Learned estimates of DFT results for possibly hypothetical materials

Si0.78125Ge0.125Sn0.09375/Si0.40625Ge0.5625Sn0.03125 on Ge(110) / ML-HSE06 with spin–orbit coupling (remark: this method failed a lab check) / valence band offset ΔE_v (positive if lower in the second layer): -0.15 eV
In0.375Ga0.625As/AlAs0.4375Sb0.5625 on InP(001) / ML-HSE06 with spin–orbit coupling (remark: this method failed a lab check) / valence band offset ΔE_v (positive if lower in the second layer): 0.02 eV
MgS0.1875Se0.8125/AlAs0.8125P0.1875 on In0.375Al0.625As(001) / ML-HSE06 with spin–orbit coupling (remark: this method failed a lab check) / valence band offset ΔE_v (positive if lower in the second layer): -1.57 eV
junction between InSb and Hg0.375Mg0.625S0.4375Te0.5625 (substrate: InSb(110)) / ML-HSE06 with spin–orbit coupling (remark: this method failed a lab check) / valence band offset ΔE_v (positive if lower in the second layer): 0.92 eV
junction between AlGaP (75% Al) and GaAs (substrate: AlP(001)) / ML-HSE06 with spin–orbit coupling (remark: this method failed a lab check) / valence band offset ΔE_v (positive if lower in the second layer): -1.16 eV
junction between GaAsP (62.5% P) and Al0.0625Ga0.9375As0.1875P0.8125 (substrate: GaAs(001)) / ML-HSE06 with spin–orbit coupling (remark: this method failed a lab check) / valence band offset ΔE_v (positive if lower in the second layer): 0.08 eV
junction between GaP and Al0.8125Ga0.1875As0.125P0.875 (substrate: In0.375Al0.625As(001)) / ML-HSE06 with spin–orbit coupling (remark: this method failed a lab check) / valence band offset ΔE_v (positive if lower in the second layer): 0.42 eV
junction between In0.3125Ga0.6875As0.125P0.875 and Zn0.125Mg0.875S0.875Se0.125 (substrate: Si(001)) / ML-HSE06 with spin–orbit coupling (remark: this method failed a lab check) / valence band offset ΔE_v (positive if lower in the second layer): 1.87 eV
Al0.875Ga0.125Sb/Hg0.3125Zn0.6875Se0.375Te0.625 on GaSb(001) / ML-HSE06 with spin–orbit coupling (remark: this method failed a lab check) / valence band offset ΔE_v (positive if lower in the second layer): 0.35 eV
junction between Al0.5625Ga0.4375P0.6875Sb0.3125 and Hg0.0625Zn0.9375S0.0625Se0.9375 (substrate: Si(001)) / ML-HSE06 with spin–orbit coupling (remark: this method failed a lab check) / valence band offset ΔE_v (positive if lower in the second layer): 0.92 eV
junction between MgSe and HgMgSe (12.5% Hg) (substrate: GaAs0.357Sb0.643(001)) / ML-HSE06 with spin–orbit coupling (remark: this method failed a lab check) / valence band offset ΔE_v (positive if lower in the second layer): -0.31 eV
junction between In0.8125Ga0.1875As0.875Sb0.125 and InGaSb (25% In) (substrate: InP(001)) / ML-HSE06 with spin–orbit coupling (remark: this method failed a lab check) / valence band offset ΔE_v (positive if lower in the second layer): -0.67 eV